Surrogate-model predictions

- tetragonal zirconium(IV) oxide, interstitial S diffusion, 2- charge state: surrogate r2SCAN migration barrier 1.27 eV
- β-gallium sesquioxide, vacancy-assisted diffusion of substitutional P on O sites, 1+ charge state: surrogate HSE06 migration barrier 2.44 eV
- wurtzite gallium mononitride, interstitial B diffusion, 1- charge state: ML-predicted HSE06 migration barrier 1.94 eV
- rock-salt titanium(IV) carbide, vacancy-assisted diffusion of substitutional Cu on C sites: ML-predicted r2SCAN migration barrier 4.34 eV
- BeO [P63mc], Ga migration by the interstitial mechanism, wurtzite, charge +1: ML-estimated HSE06 migration barrier 0.89 eV
- GaAs [F-43m], C migration by the vacancy mechanism, zinc-blende, on As's site, paired with a vacancy of As, charge +2: ML-predicted HSE06 migration barrier 2.37 eV
- zinc-blende gallium(III) antimonide, interstitial Hf diffusion, 4+ charge state: estimated r2SCAN migration barrier 1.54 eV
- AlN [P63mc], O migration by the interstitial mechanism, wurtzite, charge +2: surrogate r2SCAN migration barrier 2.18 eV
- ZnO [P63mc], Lu migration by the interstitial mechanism, wurtzite, charge +1: ML-r2SCAN migration barrier 1.12 eV
- zircon-type ZrSiO₄, interstitial vanadium diffusion, 3+ charge state: surrogate HSE06 migration barrier 0.62 eV
- SiC [F-43m], Ni migration by the interstitial mechanism, 3C, charge +2: ML-estimated r2SCAN migration barrier 2.83 eV
- YOF [R-3m], Mn migration by the interstitial mechanism, rhombohedral, charge +2: ML-HSE06 migration barrier 2.05 eV
- ZnTe [F-43m], O migration by the vacancy mechanism, zinc-blende, on Te's site, paired with a vacancy of Te, charge +4: ML-estimated r2SCAN migration barrier 1.28 eV
- LiTaO3 [R3c], Sr migration by the interstitial mechanism, rhombohedral, charge +2: ML-estimated r2SCAN migration barrier 2.05 eV
- C54 titanium disilicide, vacancy-assisted diffusion of substitutional Au on Ti sites: estimated r2SCAN migration barrier 4.63 eV
- zinc-blende boron nitride, interstitial Ge diffusion, 2- charge state: surrogate r2SCAN migration barrier 2.26 eV
- zinc-blende ZnSe, interstitial C diffusion, 1- charge state: ML-estimated r2SCAN migration barrier 0.84 eV
- ordered zinc-blende SiGe, interstitial Co diffusion, 1+ charge state: ML-r2SCAN migration barrier 0.59 eV
- garnet Y₃Al₅O₁₂, interstitial Lu diffusion, 3+ charge state: ML-estimated r2SCAN migration barrier 1.39 eV
- Y2O3 [Ia-3], S migration by the interstitial mechanism, bixbyite, charge -2: ML-estimated r2SCAN migration barrier 1.73 eV
- Ge [Fd-3m], Te migration by the vacancy mechanism, diamond-cubic, on Ge's site, paired with a vacancy of Ge, charge +2: ML-predicted r2SCAN migration barrier 1.28 eV
- zinc-blende ZnS, interstitial W diffusion, 6+ charge state: ML-estimated r2SCAN migration barrier 2.01 eV
- α-quartz germanium(IV) oxide, interstitial Cr diffusion, neutral charge state: ML-predicted HSE06 migration barrier 0.65 eV
- rutile tin(IV) oxide, interstitial Ge diffusion, neutral charge state: ML-predicted HSE06 migration barrier 0.69 eV